All results below come from a machine-learned surrogate that estimates what the named method would give; none is a calculation or measurement. Some random noise has been added.

For the Sc–vacancy complex (Sc_Si–V_O) in alpha-quartz silica (P3221), the E_b for neutral defects (energy released on pairing) expected from ML-predicted hybrid DFT (HSE06) is 2.7 eV.
What does ML-predicted DFT (r2SCAN) give for the segregation energy (dopant energy at the best interface site minus that inside the semiconductor) of interstitial hydrogen where TiB (relaxed from COD 9008946) meets Si(001) (remark: an idealized interface)? about -1.3 eV.
For reference, the ML-predicted hybrid DFT (HSE06) pair binding energy (neutral defects, positive = bound) for the N$_{\mathrm{Ge}}$–Zr$_{\mathrm{Si}}$ pair in zinc-blende SiGe (F$\bar{4}$3m, no. 216, an ordered alloy) is about 2.1 eV.
The entry for a layer of Re(0001) on a substrate of HfO2(101) (tetragonal zirconia structure) with 4.5 hydrogen atoms per square nanometre sandwiched between them (remark: not checked against measurements) records the ML-predicted DFT (r2SCAN) relaxed separation energy per unit area as 0.88 J/m^2.
The ML-predicted DFT (r2SCAN) number for the relaxed film-substrate work of separation of a layer of Cu(111) on a substrate of MoB2(10-14) (rhombohedral MoB2 structure) with an amount of nitrogen equivalent to 0.58 ML sandwiched between them (remark: not checked against measurements) is about 2.2 J/m^2.
